Zn2Mg3Sr in C2/m / ML-r²SCAN / plasma energy ħω_p: 4.6 eV
AlCdAgTe3 in P-1, Te monovacancy / ML-HSE (remark: further charges may be stable) / (0/−) acceptor level above the valence band: 1.2 eV
Sn2MnCuPd2Hf3 in P-1, (1-10)-oriented surface / ML-r²SCAN / specific surface energy: 1.6 J m⁻²
Nb3Os on SiGe(001) / ML-r2SCAN with HSE06 band edges (remark: this method failed a lab check) / n-type SBH: 0.5 eV
NiMgGe3O8 in R-3m / ML-r2SCAN+U / E_f: -2.0 eV atom⁻¹
ScGa7Se20 in Cm, Sc migration by the interstitial mechanism, charge: 1, path: the easiest / ML-r2SCAN on a learned potential's paths / activation energy for migration: 1.1 eV
Ni15Ge2O19 in P-31m / ML-r2SCAN+U / E_f: -1.4 eV atom⁻¹
Bi3Rh in P2_1/c, (100)-oriented surface / ML-RPBE / S adsorption energy (RPBE): 0.0 eV
Ba8Y14GaCo7Au3 in Pnma / ML-r²SCAN / modulus of rigidity (G): 15 GPa
Mo2AgTl3O8 in P-3m1, Ag-on-Tl antisite defect / ML-HSE (remark: further charges may be stable) / (+/0) donor level above the valence band: 0.7 eV
TaYO4 in Pnc2, neutral Ta monovacancy, μ_Ta at the Ta-rich limit / ML-r²SCAN / E_f: 15.9 eV
KCaAg2Te4 in I4mm / ML-r2SCAN+rVV10 / E_f: -0.8 eV atom⁻¹
In2BaO4 in P2_1/c, Sn on the In site / ML-HSE (remark: further charges may be stable) / (+/0) donor level above the valence band: 2.7 eV
Y2Au/CdZnTe2(110) Schottky contact / ML-r2SCAN with HSE06 band edges (remark: this method failed a lab check) / n-type SBH: 0.2 eV
Bi7Sn3Ga4CrHf4O21 in P1 / ML-HSE / estimated energy gap: 1.0 eV
Al in Pd at 550 K / ML-r²SCAN / free energy of grain boundary segregation: -0.2 eV
Sc4MgHfRu4 in P4/m / ML-GGA-PBEsol / modulus of rigidity (G): 57 GPa
HP-SnPdLa / ML-PBEsol with spin–orbit coupling / intrinsic resistivity at 300 K: 49 μΩ·cm
Nb2TaO6 in P-42_1m / ML-r²SCAN (remark: without LO-TO splitting) / highest optical phonon frequency at Γ: 798 1/cm
junction between NaNbO3 and KTaO3, coherently strained to (001)-oriented K0.5Ag0.5Ta0.25Nb0.75O3 / an ML model of a dielectric-dependent hybrid with spin–orbit coupling (remark: this method failed a lab check) / conduction band discontinuity ΔE_c (positive if higher in KTaO3): 0.4 eV
ScCdIO6 in P-31c, (0001)-oriented surface / ML-r²SCAN / ionisation energy: 7.4 eV
a-HfAlON (23.9 at.% Hf, 13.4 at.% Al, 52 at.% O and 10.7 at.% N) / ML-r2SCAN+rVV10 (remark: a learned potential made the glass) / E_form: -3.2 eV atom⁻¹
Y4SiGeS2 in C2/m, neutral S monovacancy, μ_S at the S-rich limit / ML-HSE / E_f: 4.9 eV
Mo3Si/c-BN(001) Schottky contact / ML-r²SCAN / interface energy: 4.2 J m⁻²
junction between InxAl1−xP (x = 0.1875) and Al0.5Ga0.5As0.125P0.875, coherently strained to (001)-oriented GaP / ML-HSE06 with spin–orbit coupling (remark: this method failed a lab check) / valence band discontinuity ΔE_v (positive if higher in In0.1875Al0.8125P): -0.2 eV
junction between PbSnO3 and LaGaxIn1−xO3 (x = 0.75), coherently strained to (001)-oriented KTaO3 / an ML model of a dielectric-dependent hybrid with spin–orbit coupling (remark: this method failed a lab check) / valence band discontinuity ΔE_v (positive if higher in PbSnO3): 0.6 eV
GaAs0.9375P0.0625/Hg0.6875Zn0.3125S on GaAs(110) / ML-HSE06 with spin–orbit coupling (remark: this method failed a lab check) / conduction band discontinuity ΔE_c (positive if higher in Hg0.6875Zn0.3125S): -1.0 eV
V2Hf3Si in P63/mmc, (10-10) surface / ML-r²SCAN / E_ad of N using r²SCAN: -3.3 eV
Ru3O4 in R-3 / ML-r²SCAN / average linear thermal expansivity at T = 300 K: 5 ppm/°C
HfN on InAs(001) / ML-r²SCAN / interface energy: 1.1 J m⁻²
ZrBa2Se4 in P2_1/m / ML-r2SCAN+rVV10 / estimated energy gap: 2.4 eV
TiAl4O8 in C2/m, N on the O site, in the growth regime where the defect forms most readily / ML-r2SCAN with HSE06 band edges (remark: further charges may be stable) / midgap formation energy: 2.5 eV